According to ML-DFT-HSE06, monoclinic ScMgON(010) surface in P2_1/c (from the bulk band edges) has an ionization potential of 4.32 eV. According to ML-DFT-r2SCAN, BaIrCuAl5 in P4/mmm has a bulk modulus of 72 GPa.